| compound | space group | system | method | result |
|---|---|---|---|---|
| Y2TeS2 | R-3m | temperature: 300 | ML-r2SCAN+rVV10 | mean κ_lat at 300 K with no phonon–isotope scattering (r2SCAN phonon BTE) 5.0 W/(m K) |
| Y7As3Se6 | R-3 | - | ML-r2SCAN+D4 | mean κ_lat at 300 K with no phonon–isotope scattering (r2SCAN phonon BTE) 4.1 W/(m K) |
| BiAlF6 | P-31c | temp. 300 K | ML-r2SCAN | κL (isotopically pure) 1.96 W/(m K) |
| HgIn4P4S | R3m | - | ML-r2SCAN | mean κ_lat at 300 K with no phonon–isotope scattering (r2SCAN phonon BTE) 4.9 W/(m K) |
| cesium bromide | Imm2 | temp. 300 K | ML-r2SCAN+rVV10 | κL (isotopically pure) 0.82 W/(m K) |
| SrSc2Sn3Se7 | R-3 | temp. 300 K | ML-r2SCAN+rVV10 | κL (isotopically pure) 0.81 W/(m K) |
| HgZn2Se3 | Fdd2 | temp. 300 K | ML-r2SCAN+rVV10 | κL (isotopically pure) 1.21 W/(m K) |
| ZnMnCr4Te8 | F-43m | temp. 300 K | ML-r2SCAN+rVV10 | κL (isotopically pure) 8.7 W/(m K) |
| Ho2BiB4Se10 | P21/c | at 300 K | ML-r2SCAN+U | κL (isotopically pure) 0.90 W/(m K) |
| lanthanum scandium gallium garnet | Ia-3d | temperature: 300 | ML-r2SCAN | mean κ_lat at 300 K with no phonon–isotope scattering (r2SCAN phonon BTE) 7.3 W/(m K) |
| defect chalcopyrite zinc aluminum telluride | - | temp. 300 K | ML-r2SCAN | κL (isotopically pure) 6.4 W/(m K) |
| Ba2Bi2Se5 | P1 | - | ML-r2SCAN | mean κ_lat at 300 K with no phonon–isotope scattering (r2SCAN phonon BTE) 0.61 W/(m K) |
| Sr2Si5N8 | Cc | temp. 300 K | ML-r2SCAN | κL (isotopically pure) 9.4 W/(m K) |
| Cs2MgBr2Cl2 | I4/mmm | temperature: 300 | ML-r2SCAN | mean κ_lat at 300 K with no phonon–isotope scattering (r2SCAN phonon BTE) 1.03 W/(m K) |
| KAg3Sn4Si6As12 | R3m | temperature: 300 | ML-r2SCAN+rVV10 | mean κ_lat at 300 K with no phonon–isotope scattering (r2SCAN phonon BTE) 1.01 W/(m K) |
| BaSr(SeO3)2 | R-3 | at 300 K | ML-r2SCAN | κL (isotopically pure) 0.96 W/(m K) |